Rough figures, taken from calculations and perturbed at random

Calculations on a vacant Al site complexed with an Y-for-Al substitution in wurtzite AlN with approximate HSE (remark: Y_Al–v_Al can rearrange into a lower defect) yield a trap depth Ec − Et (2-/3-) of 2.86 eV.